Estimates from a network trained on simulations for materials that may not exist

When the interface between rhodium and aluminum phosphide (110) is calculated with ML-r²SCAN, the interface energy is -0.8 J/m2.
When the (510) MgGe2N2 surface in Cmc21 is calculated with ML-r²SCAN, the E_surf is 1.2 J/m2.